Estimates, from a fitted model

compound | ML-estimated fundamental band gap [electron volts]
K₂CoSe₁.₈₄S₀.₁₆: 1.9
CuFe₀.₉₈O₂Sc₀.₀₂: 1.3
KSnF₅: 7.0
Na₂Ge₃P₃: 1.7
orthorhombic Ni₀.₁₅Co₀.₈₅Sb₃ (Pnma, #62): 0.13
monoclinic AsClO₂F₆ (P2/c, #13): 4.4
Si₀.₆Sn₀.₄Te₂: 0.72
BaTi0.4Zr0.6O3: 3.4